Machine-learning estimates, not calculations

## film of cubic VH2(110) on tetragonal Cs2HgO2(101)
ML-estimated r2SCAN+rVV10 results
remark: this method failed a lab check: work of separation
work per unit area to separate the interface into two free surfaces: 0.3 J/m2

## film of trigonal HfTe2(0001) on cubic RuGe(100)
ML-estimated r2SCAN+rVV10 results
remark: this method failed a lab check: work of separation
work per unit area to separate the interface into two free surfaces: 0.9 J/m2

## film of orthorhombic Y4C5(100) on hexagonal ZnS(10-10)
ML-estimated r2SCAN+rVV10 results
remark: this method failed a lab check: work of separation
work per unit area to separate the interface into two free surfaces: 1.8 J/m2

## film of cubic YbPd(110) on cubic ZnS(110)
ML-estimated r2SCAN+rVV10 results
remark: this method failed a lab check: work of separation
work per unit area to separate the interface into two free surfaces: 1.4 J/m2